Estimated by a model fitted to DFT

## C2/c CaGa4O7(100) on R3m MoS2(0001)
ML-predicted r2SCAN+rVV10 results
ideal work of separation: 0.48 J/m^2